Formula, Space group, Case, Method, Remark, Result
Bi(0001)/Si-terminated La2SiO5(010) interface, -, -, ML-r2SCAN+rVV10, this method failed a lab check, ideal work of separation 0.35 J m⁻²
monoclinic lithium zinc nitride (LiZnN), "P21/c, no. 14", "V(N)^{0}, N-rich", ML-DFT-r2SCAN, -, E_form 2.10 eV
orthorhombic Rh3Pt3B2, "Pca21, no. 29", -, ML-DFT-r2SCAN, -, estimated E_gap 0.00 eV
"Sr0.5Pb0.5Hf0.75Ge0.25O3/SrZrO3 interface, strained to SrTiO3 (001)", -, -, an ML model of a dielectric-dependent hybrid + SOC, this method failed a lab check, valence band offset of the first layer with respect to the second layer 1.28 eV
rhombohedral SrIr2NiGa4, "R-3m, no. 166", -, ML-DFT-r2SCAN, -, B0 104 GPa
triclinic C14H14OSe, "P-1, no. 2", -, ML-DFT-r2SCAN, -, mh* 7.2 m_0
orthorhombic Ca2TaNbO7, "Pmc21, no. 26", -, ML-DFT-r2SCAN, without LO-TO splitting, highest phonon wavenumber at q = 0 (without LO–TO splitting) 921 cm⁻¹
hexagonal TlFeO2, "P63mc, no. 186", Cl(O), ML-DFT-HSE06, further charges may be stable, (0/−1) CTL above the VBM 2.59 eV